Within ML-DFT-r2SCAN, CuScO₂ (P6₃/mmc) (remark: without LO-TO splitting) is found to have a highest zone-center phonon frequency of 741 cm⁻¹.
Na₇La₇AlS₁₄N (P2₁2₁2) was studied in an ML model of a calculation of effective masses (r2SCAN on HSE06's structure, without spin-orbit coupling), where its mean hole mass equals 2.58 mₑ.
the PtSi(210)–Fe(110) interface was studied in ML-r2SCAN+rVV10 (remark: this method failed a lab check), where its work of separation equals 3.49 J/m².
amorphous Ge29Si6Se65 was studied in ML-DFT-HSE06 (remark: a learned potential made the glass), where its estimated gap without tail states equals 2.23 eV.
Al6Ga9Ni12Sn3Mo (P-1) was studied in ML-DFT-r2SCAN, where its bulk modulus equals 132 GPa.
Within ML-DFT-r2SCAN, Y₁₂Ga₃Fe₁₂Co₈ (P2) is found to have a plasma frequency of 1.62 eV.
Nb(110) on GaPO4(01−12) (berlinite structure) was studied in ML-r2SCAN+rVV10 with HSE06 band edges, where its electron barrier equals 2.28 eV.
Within ML-r2SCAN+rVV10 with HSE06 band edges, YF₃(010) (Pnma) contacted by LiPd(101̄0) (P6̄m2) (remark: this method failed a lab check) is found to have an electron barrier of 3.17 eV.
the β-Ga₁.₇₅Al₀.₂₅O₃/β-Al₀.₂₅In₀.₅Ga₁.₂₅O₃ heterojunction on a (2̄01) β-Al₁.₂₅In₀.₅Ga₀.₂₅O₃ substrate was studied in an ML model of a dielectric-dependent hybrid + SOC (remark: this method failed a lab check), where its hole barrier from the first layer into the second equals -0.34 eV.
Within ML-HSE06 + SOC, Al0.5625Ga0.4375As/Al0.625Ga0.375As0.625Sb0.375 on InAs(110) (remark: this method failed a lab check) is found to have an electron barrier from the first layer into the second of 0.34 eV.
Within ML-HSE06 + SOC, In0.25Ga0.75As0.1875Sb0.8125/In0.375Al0.625As on GaSb(001) (remark: this method failed a lab check) is found to have a hole barrier from the first layer into the second of 0.65 eV.
Within ML-DFT-r2SCAN, Al₂Zn₉Sn₆Pd₄PtAu₈ (I4̄m2) is found to have a plasma frequency of 5.59 eV.
Within ML-r2SCAN+rVV10, melt-quenched amorphous In₂₁Ge₁₀Te₄₉Se₂₀ (remark: a learned potential made the glass) is found to have a Young's modulus of 23.9 GPa.
Within ML-DFT-HSE06, SrCaCe₂As₄ (Imma) is found to have an estimated band gap of 1.04 eV.
the AlGaN₂(0001̄)–Ti₃Ga interface was studied in ML-r2SCAN with HSE06 band edges (remark: this method failed a lab check), where its electron barrier equals 0.89 eV.
SrMnYBiO₆ (P1̄) was studied in ML-DFT-r2SCAN, where its electronic permittivity equals 6.81.
ZrCoRh₂ (P4/mmm) was studied in ML-DFT-HSE06, where its estimated band gap equals 0.00 eV.
Within ML-r2SCAN+rVV10, V(110) (Im3̄m) grown on PdS₂(001) (Pbca) (remark: this method failed a lab check) is found to have a work of separation of 3.39 J/m².
melt-quenched amorphous Si₀.₆Al₀.₂₈B₀.₁₂O₀.₈₄₄N₀.₆₃₇ was studied in ML-DFT-r2SCAN (remark: a learned potential made the glass), where its static dielectric constant equals 6.75.
C7H8AsFO3 (P-1) was studied in ML-DFT-HSE06, where its estimated band gap equals 4.94 eV.
SrMg15Ti16Al16 (P-3m1) was studied in ML-DFT-r2SCAN, where its bulk modulus equals 74 GPa.
Neutral v_S in PtGa₂GeS₄ (P1) (S-rich) was studied in ML-DFT-r2SCAN, where its formation energy equals 2.54 eV.
Within ML-r2SCAN+rVV10, the C-terminated W₂C(110)–CuZn(110) interface (remark: this method failed a lab check) is found to have a work of separation of 2.49 J/m².
Within ML-r2SCAN with HSE06's shift, amorphous Zr38W35Te27 oxide (remark: a learned potential made the glass; this method failed a lab check) is found to have an estimated Tauc gap of 3.98 eV.